# Values estimated by a neural network

- SnHfCa2Ge2O10 (space group P-1), at 300 K: ML-r2SCAN lattice thermal conductivity in 100 nm grains 2.25 W/(m K)